Predictions of a model fitted to DFT for materials that may not exist

At the ML-DD-RSH-CAM level, the point defect Ca_Mg in CaMgSi2O6 (C2/c) (remark: further charges may be stable) shows a (1+/0) charge transition level above the VBM of 2.26 eV.
At the ML-DFT-HSE06 level, the point defect O_N in Li(NH3)BH4 (Pnma) (remark: further charges may be stable) shows a (1+/0) charge transition level above the VBM of 3.95 eV.
According to ML-DFT-HSE06, Nb on Mo's site in NaNbMo2S6 (P-3) (remark: further charges may be stable) has a (1+/0) charge transition level above the VBM of 0.19 eV.
At the ML-r2SCAN with HSE06 band edges level, the point defect V_La in LaCuTe2 (P3m1) (remark: further charges may be stable) shows a (1+/0) charge transition level above the VBM of 0.08 eV.
At the ML-r2SCAN+rVV10 with HSE06 band edges level, Hf on Zn's site in Be2Al2Zn7Si2Te14 (P21/c) (remark: further charges may be stable) shows a (1+/0) charge transition level above the VBM of 0.88 eV.
According to ML-DFT-HSE06, the point defect V_S in La2AgInS5 (Cmc21) (remark: further charges may be stable) has a (1+/0) charge transition level above the VBM of 1.26 eV.
At the ML-DFT-HSE06 level, the point defect V_O in YbGdSc2W2O12 (P4/mmm) (remark: further charges may be stable) shows a (1+/0) charge transition level above the VBM of 3.42 eV.
According to ML-r2SCAN with HSE06 band edges, the point defect Sb_Ge in ordered Sn0.25Ge0.75O2 (Immm) (remark: further charges may be stable) has a (1+/0) charge transition level above the VBM of 3.27 eV.
According to ML-r2SCAN with HSE06 band edges, the point defect La_Sr in Sr3PN (Pm-3m) (remark: further charges may be stable) has a (1+/0) charge transition level above the VBM of 1.41 eV.
At the ML-r2SCAN with HSE06 band edges level, the point defect F_O in CaSe2O5 (Pbcn) (remark: further charges may be stable) shows a (1+/0) charge transition level above the VBM of 2.39 eV.
According to ML-DD-RSH-CAM, N vacancy in C6H4CsNO3 (P21/c) (remark: further charges may be stable) has a (1+/0) charge transition level above the VBM of 2.25 eV.
According to ML-DFT-HSE06, the point defect H_i in Ga2SbSe4 (P4/nnc) (remark: further charges may be stable) has a (1+/0) charge transition level above the VBM of 1.28 eV.
According to ML-DFT-HSE06, a silver atom occupying an erbium lattice site in ErKO2 (R-3m, #166) (remark: further charges may be stable; 4f levels left out) has a (1+/0) charge transition level above the VBM of 0.68 eV.
At the ML-r2SCAN with HSE06 band edges level, F on Ta's site in YTaO4 (C2/c) (remark: further charges may be stable) shows a (1+/0) charge transition level above the VBM of 1.36 eV.
According to ML-r2SCAN with HSE06 band edges, the point defect H_i in ZnAl2Se4 (P-1) (remark: further charges may be stable) has a (1+/0) charge transition level above the VBM of 1.49 eV.
At the ML-DFT-HSE06 level, the point defect W_Nb in Rb2NaNbS4 (Fddd) (remark: further charges may be stable) shows a (1+/0) charge transition level above the VBM of 2.15 eV.
According to ML-DFT-HSE06, the point defect Nb_i in AgNb3O8 (Ibam) (remark: further charges may be stable) has a (1+/0) charge transition level above the VBM of 2.56 eV.
At the ML-r2SCAN+rVV10 with HSE06 band edges level, the point defect Nb_Hf in Hf2TiS6 (C2/m) (remark: further charges may be stable) shows a (1+/0) charge transition level above the VBM of 0.84 eV.
According to ML-r2SCAN with HSE06 band edges, O vacancy in SrY2O4 (Fd-3m) (remark: further charges may be stable) has a (1+/0) charge transition level above the VBM of 4.00 eV.
At the ML-DFT-HSE06 level, F on S's site in Sr4Sb2S (I-42d) (remark: further charges may be stable) shows a (1+/0) charge transition level above the VBM of 1.38 eV.
At the ML-r2SCAN with HSE06 band edges level, the point defect V_Zr in ordered Ti0.5Zr0.5O2 (Cmmm) (remark: further charges may be stable) shows a (1+/0) charge transition level above the VBM of 0.96 eV.
At the ML-r2SCAN with HSE06 band edges level, the point defect S_Sn in BeAg2SnSe2S2 (C2221) (remark: further charges may be stable) shows a (1+/0) charge transition level above the VBM of 0.40 eV.
At the ML-DFT-HSE06 level, N on S's site in NbS3 (P21/c) (remark: further charges may be stable) shows a (1+/0) charge transition level above the VBM of 0.38 eV.
According to ML-r2SCAN+rVV10 with HSE06 band edges, the point defect F_S in ZrSe2S6 (Fdd2) (remark: further charges may be stable) has a (1+/0) charge transition level above the VBM of 0.89 eV.
According to ML-DFT-HSE06, the point defect Dy_Zn in ordered Hg0.125Zn0.875Te (F-43m) (remark: further charges may be stable; 4f levels left out) has a (1+/0) charge transition level above the VBM of 1.68 eV.
According to ML-DFT-r2SCAN, the point defect Mo_V in V2O5 (I4/m) (remark: further charges may be stable) has a (1+/0) charge transition level above the VBM of 2.45 eV.
According to ML-r2SCAN with HSE06 band edges, a substitutional vanadium impurity at the aluminum site in ordered Ga0.5Al0.5P (I-42d) (remark: further charges may be stable) has a (1+/0) charge transition level above the VBM of 0.32 eV.
According to ML-DFT-HSE06, the point defect O_Br in ordered MgBr0.5Cl1.5 (R-3m) (remark: further charges may be stable) has a (1+/0) charge transition level above the VBM of 1.03 eV.
At the ML-DFT-HSE06 level, the point defect Er_Ca in Ca3SnO (Pm-3m) (remark: further charges may be stable; 4f levels left out) shows a (1+/0) charge transition level above the VBM of 0.30 eV.
At the ML-r2SCAN+rVV10 with HSE06 band edges level, the point defect Se_Au in HgAu2GeSeS3 (Cm) (remark: further charges may be stable) shows a (1+/0) charge transition level above the VBM of 0.82 eV.
According to ML-r2SCAN with HSE06 band edges, the point defect H_i in ordered Sn0.75Ge0.25O2 (Immm) (remark: further charges may be stable) has a (1+/0) charge transition level above the VBM of 2.84 eV.
At the ML-DD-RSH-CAM level, F vacancy in Cs2KAl3F12 (R-3m) (remark: further charges may be stable) shows a (1+/0) charge transition level above the VBM of 8.97 eV.